* I4̄2d CuInS₂ (110) with a F4̄3m AgI (110) overlayer, fit 2: ML-r2SCAN+rVV10 with HSE06 band edges barrier height for holes going from AgI to CuInS₂ -0.39 eV
* PbHf₀.₂₅Sn₀.₇₅O₃/Ba₀.₅Ca₀.₅TiO₃ heterojunction grown on SrTiO₃(001): an ML model of a dielectric-dependent hybrid with spin–orbit coupling (remark: this method failed a lab check) barrier height for electrons going from PbHf₀.₂₅Sn₀.₇₅O₃ to Ba₀.₅Ca₀.₅TiO₃ -0.39 eV
* BiPbScBeO₆ (P2₁/c): ML-r²SCAN isotopically pure average lattice thermal conductivity at 300 K (r2SCAN, BTE) 2.39 W/(m K)
* BaSn₀.₅Ge₀.₅O₃/Ba₀.₅Pb₀.₅TiO₃ heterojunction grown on SrTiO₃(001): an ML model of a dielectric-dependent hybrid with spin–orbit coupling (remark: this method failed a lab check) barrier height for holes going from BaSn₀.₅Ge₀.₅O₃ to Ba₀.₅Pb₀.₅TiO₃ -1.18 eV